ML-r2SCAN+rVV10 gives Ga6Si2SnSb6 (space group Pnma, orthorhombic) a ΔHf of -0.06 eV per atom.